# Properties predicted by machine learning for materials that may not exist (not simulated directly)

At the ML-r2SCAN level, amorphous B51Fe38Hf11 (remark: a learned potential made the glass; the modulus is about 15% above a fully relaxed glass's) shows a Young's modulus of 224 GPa.
At the ML-r2SCAN+rVV10 level, Zr₀.₆₄La₀.₃₂Si₀.₀₄O₁.₈₄ glass (remark: a learned potential made the glass) shows a Young's modulus of 112 GPa.
According to ML-r2SCAN+rVV10, amorphous Al80Si15Sn5 oxide (remark: a learned potential made the glass) has a Young's modulus of 146 GPa.
At the ML-r2SCAN+rVV10 level, amorphous Mo43Y35Sr22 oxide (remark: a learned potential made the glass) shows a Young's modulus of 64 GPa.